ML estimates for real and hypothetical materials (not simulated directly)

According to ML-PBEsol, TaRu3C (space group Pm-3m) has a room-temperature resistivity of 31.3 μΩ cm.
According to ML-r2SCAN with HSE06's shift, amorphous Bi11Te89 (remark: a learned potential made the glass; this method failed a lab check) has an estimated optical band gap Eg from the Tauc plot of 0.54 eV.
At the ML-r2SCAN+rVV10 level, 1L α-In₂Se₃ (octahedral In down)/AuAl₂(111) shows an unrelaxed W_sep of 1.39 J/m2.
According to ML-r²SCAN, the (011) surface of Cr2Zr5O13 (space group P2/m) has an ionization potential (IP) of 5.61 eV.
At the ML-HSE06 level, monoclinic Cs₂MgSnS₄ (space group C2, #5) shows an estimated band gap of 3.75 eV.
At the ML-r2SCAN+U level, rhombohedral K₇PbPdTa₇O₂₄ (space group R3m, #160) shows a hole effective mass of 3.3 m₀.
At the ML-HSE06 level, a Pt-for-Si substitution in monoclinic K₆Si₂O₇ (space group P2₁/c, #14) (remark: further charges may be stable) shows a (+1/0) donor level above the valence band of 1.28 eV.
According to ML-HSE06, the (221) surface of PrSc3S6 (space group C2) (from the bulk band edges) (remark: 4f levels left out) has an ionization potential (IP) of 6.18 eV.
At the ML-r²SCAN level, Cu15Zn8InGe8S32 (space group P-4) shows an optical dielectric constant calculated with r2SCAN of 8.4.
According to ML-r²SCAN, melt-quenched amorphous Mg-Al-Ti-Si-O (cation ratio Mg:Al:Ti:Si = 43:31:14:12) (remark: a learned potential made the glass) has a formation energy of -3.02 eV atom⁻¹.
According to ML-r2SCAN with hybrid band edges, a film of a-Y₀.₈B₀.₂O₁.₅ on GaN (remark: a learned potential made the glass; this method failed a lab check) has a conduction band offset (Y₀.₈B₀.₂O₁.₅ relative to GaN) of 1.87 eV.
At the ML-r²SCAN level, a-ZrO₂ with a crystalline Be₃Ni overlayer (remark: a learned potential made the glass) shows a rigid work of separation of 3.18 J/m2.